Calculated results with some random noise added

approximate HSE06 run on HfO2 in P21/c, mobile interstitial C in charge state +4, monoclinic finished: migration energy (along [0 0 1]) = 0.37 eV